Estimates for ideal, clean interfaces

Q: What does surrogate r2SCAN+rVV10 give for a film of Ag(110) on FePd(001)?
A: The work of separation is 2.65 J/m².

Q: What does surrogate r2SCAN+rVV10 give for the TiN(001)/Li-terminated LiAlO2(101) (γ-LiAlO2 type) interface (remark: this method failed a lab check: a work of adhesion's change between two substrates)?
A: The work of separation is 0.72 J/m².

Task: estimate the surrogate r2SCAN+rVV10 result for a film of CaNb2O4(100) on AuBr(001).
Answer: work of separation 0.82 J/m²

Task: estimate the surrogate r2SCAN+rVV10 result for a film of NaO(10-10) on NiTiO3(0001).
Answer: work of separation 1.89 J/m²

Task: estimate the surrogate r2SCAN+rVV10 result for Fm-3m LiI(100) on I4/mmm Na2HgO2(001).
Answer: work of separation 0.23 J/m²

Q: What does surrogate r2SCAN+rVV10 give for a film of Pt3Ge2(100) on TbHg(110)?
A: The work of separation is 3.19 J/m².

Task: estimate the surrogate r2SCAN+rVV10 result for a film of Ba2Nb5O9(001) on NdOCl(001) (remark: this method failed a lab check: work of separation).
Answer: work of separation 0.95 J/m²

Task: estimate the surrogate r2SCAN+rVV10 result for a film of Ni3Se2(10-11) on Rb2HgO2(001) (remark: this method failed a lab check: work of separation).
Answer: work of separation 0.32 J/m²

Task: estimate the surrogate r2SCAN+rVV10 result for I4/mcm Co2B(101) on P4mm BaTiO3(100) (remark: this method failed a lab check: work of separation).
Answer: work of separation 1.81 J/m²

Q: What does surrogate r2SCAN+rVV10 give for a film of NbPd3(112) on BaAg2(011)?
A: The work of separation is 2.18 J/m².

Q: What does surrogate r2SCAN+rVV10 give for a film of LaSn3(100) on NiSb(0001)?
A: The work of separation is 2.68 J/m².

Task: estimate the surrogate r2SCAN+rVV10 result for the TiAl(101)/Mo2B(101) (CuAl2 type) interface (remark: this method has passed no lab check, and failed one on pairs that react).
Answer: work of separation 4.1 J/m²

Task: estimate the surrogate r2SCAN+rVV10 result for a film of FeAl6(001) on NdZn(110).
Answer: work of separation 2.36 J/m²

Q: What does surrogate r2SCAN+rVV10 give for a film of SrPd5(0001) on Zr3O(0001)?
A: The work of separation is 4.82 J/m².

Q: What does surrogate r2SCAN+rVV10 give for P4/mmm TiAlN2(001) [rock salt (100)] on Fddd SrN6(011) (remark: this method failed a lab check: work of separation)?
A: The work of separation is 1.06 J/m².

Q: What does surrogate r2SCAN+rVV10 give for a film of MoP(10-10) on GaAs(110) (remark: this method failed a lab check: work of separation)?
A: The work of separation is 1.11 J/m².